Crystal; Symmetry; System; Method; Remark; Result
Sr3Bi2Sb6Te10Rh12; Pmm2, no. 25; -; ML-HSE; -; estimated energy gap 0.00 eV
C3SnO8; P-1, no. 2; (011) face; ML-r²SCAN; -; specific surface energy 0.37 J/m^2
In in Ag at 700 K; -; -; ML-r²SCAN; -; free energy of solute segregation to grain boundaries -0.12 eV
H-terminated diamond(001)–TiH2 interface; -; -; ML-r²SCAN; -; interfacial energy 1.79 J/m^2
Y2Ti3N6; C2/m; (110) surface; ML-r²SCAN; -; specific surface energy 1.06 J/m^2
SrH(OH); P4/nmm; (001) surface, from the bulk band edges; ML-HSE; -; ionisation energy 5.23 eV
ZnWMoN4; R3m, no. 160; -; ML-r²SCAN; -; clamped-ion dielectric permittivity ε(∞) 13.0
interface of In0.5625Al0.4375As0.9375P0.0625 with Hg0.5625Zn0.4375S0.1875Se0.625Te0.1875, strained to GaSb (110); -; -; ML-HSE06 + SOC; this method failed a lab check; valence band discontinuity ΔEv (positive if higher in the first layer) 0.17 eV
KIn2Ga2; I4/mmm, no. 139; (107) face; an ML model of the study of adsorption in HSE06 (starting from r²SCAN's structures); -; HSE06 ΔE_ads(O) -0.17 eV
Sr2Ag3Sn6; P-62m, no. 189; -; ML-r²SCAN; -; K0 49.9 GPa
Rb3CaTa3SnS8; P63/mmc, no. 194; -; ML-r²SCAN; -; shear modulus of elasticity 36.4 GPa
Pd-doped Au at 700 K; -; -; ML-r²SCAN; -; free energy of solute segregation to grain boundaries -0.06 eV
P41212 MgAs4(100) on Pm-3m BaSnO3(100), fit 2; -; -; ML-r²SCAN+rVV10 with HSE06 band edges; -; valence band discontinuity ΔEv (positive if higher in the film) 2.52 eV
C9H7Cl2IrO; P-1; -; ML-r²SCAN+rVV10; -; hole effective mass 9.2 m0
CaGeO3; C2/c, no. 15; (201) face, from the bulk band edges; ML-HSE; -; ionisation energy 8.14 eV
Y2Pd2Sn; Immm, no. 71; -; ML-r²SCAN; -; shear modulus of elasticity 33.3 GPa